| Crystal | Functional | Remark | Unrelaxed work of separation [J/m^2] |
|---|---|---|---|
| Al2O3 with an AlTc metal gate | ML-r²SCAN | a learned potential made the glass | 1.80 |
| Al2O3 with an Y3Ir metal gate, with 2 O/nm² at the interface | ML-r²SCAN | a learned potential made the glass | 3.37 |